Estimated by a model fitted to DFT

4H-SiC (space group P63mc), B on C's site next to Zn on C's site | estimated HSE06 | binding energy for B_C(-1) + Zn_C(+1) → B_C–Zn_C(0) 1.14 eV
wurtzite GaN, interstitial Na next to interstitial Na | ML-HSE06 | neutral-state association energy -0.31 eV
polar orthorhombic HfO2, complex of Sn at a Hf site and a W atom occupying a Hf site | estimated HSE06 | reaction energy gain for Sn_Hf(-2) + W_Hf(-3) → Sn_Hf–W_Hf(-5) -0.49 eV
α-quartz SiO2 (space group P3221), interstitial H next to an extra, interstitial Li atom | ML-estimated HSE06 | binding energy for all-neutral constituents 4.66 eV